| compound | symmetry | functional | valence-band hole effective mass [mₑ] |
|---|---|---|---|
| K3La2AcS6 | C2/m | ML-r²SCAN+rVV10 | 2.05 |
| Cl12 Cs4 Rh1 Sb1 | P-3m1, no. 164 | ML-r²SCAN+rVV10 | 6.0 |
| Bi2 Co1 O5 | C2/c, no. 15 | ML-r²SCAN+U | 2.33 |
| Cs9Li3Se4S2 | P2/c | ML-r²SCAN+rVV10 | 4.8 |
| C12H12CoSe2O6V2 | P-1, no. 2 | ML-r²SCAN+rVV10 | 17.7 |
| K1 Mn1 Na1 O2 | R-3m, no. 166 | ML-r²SCAN | 10.5 |
| Ca1 Nd2 O10 Zr3 | Cmcm, no. 63 | ML-r²SCAN | 2.56 |
| Ac1 O6 Os1 Ra2 | Fm-3m, no. 225 | ML-r²SCAN | 2.48 |
| Cu1 N3 Zr2 | P2/c, no. 13 | ML-r²SCAN | 1.02 |
| Bi1 Cr1 Mo1 O6 | P312, no. 149 | ML-r²SCAN+U | 1.34 |
| Mn2 N5 O5 Sn4 Ti2 | R-3, no. 148 | ML-r²SCAN+U | 1.47 |
| Cs1 Cu1 K1 Pa2 Se6 | C2/m, no. 12 | ML-r²SCAN+rVV10 | 21.9 |